ML-r2SCAN+rVV10 gives a NbIr3(111) (Pm-3m)/MgMoN2(0001) (P6_3/mmc) stack (remark: this method failed a lab check) an ideal work of separation of 2.41 J/m^2.
ML-r2SCAN+rVV10 gives a SrCaGe(001) (Pnma)/NiSi(111) (Pnma) stack (remark: this method failed a lab check) an ideal work of separation of 2.14 J/m^2.
ML-r2SCAN+rVV10 gives an AuZn(100) (Pm-3m)/ScN(100) (F-43m) stack, coincidence cell 2 (remark: this method failed a lab check) an ideal work of separation of 2.32 J/m^2.
ML-r2SCAN+rVV10 predicts that a Cu3Sn(001) (Pmmn)/NaScO2(10-14) (R-3m) stack (remark: this method failed a lab check) has an ideal work of separation of 0.69 J/m^2.
ML-r2SCAN+rVV10 gives F-43m InP(110) on Cmcm BaPd(010), fit 2 (remark: this method failed a lab check) an ideal work of separation of 1.13 J/m^2.
ML-r2SCAN+rVV10 gives F-43m GaSb(110) on Pm-3m PbTiO3(100) (remark: this method failed a lab check) an ideal work of separation of 0.47 J/m^2.
ML-r2SCAN+rVV10 predicts that a TiSi2(010) (Cmcm)/ZnRh2O4(100) (Fd-3m) stack (remark: this method failed a lab check) has an ideal work of separation of 4.72 J/m^2.
ML-r2SCAN+rVV10 gives a MnO2(100) (P4_2/mnm)/AlTaO4(001) (Pbcn) stack, coincidence cell 2 (remark: this method failed a lab check) an ideal work of separation of 2.84 J/m^2.